Machine-learning estimates, not calculations

When Sc substituting for Ti paired with Zr occupying one Ti site at nearest-neighbour distance in anatase TiO2 is calculated with estimated HSE06 (remark: shallow levels aren't counted), the transition level above valence band (+1/0) is 0.76 eV.